These calculated values have been blurred a little, so none is exact

When the Mg_Si-V_O pair in α-quartz SiO2 [P3221] is calculated with approximate HSE06 (remark: the host may rearrange around Mg_Si–v_O(+2); a lower state of Mg_Si–v_O(+2) may be missing; Mg_Si–v_O(+2) may not be converged; the host may rearrange around Mg_Si(0)), the energy gain upon Mg_Si(0) + v_O(+2) → Mg_Si–v_O(+2) is 2.81 eV.